According to ML-r2SCAN with spin–orbit coupling, K4Y3LaS8 [R-3m] has a valence spin splitting coefficient α of 0.0000 eV Å. According to ML-r2SCAN with spin–orbit coupling, ZnInAlSe3S [P1] has a valence spin splitting coefficient α of 0.1304 eV Å.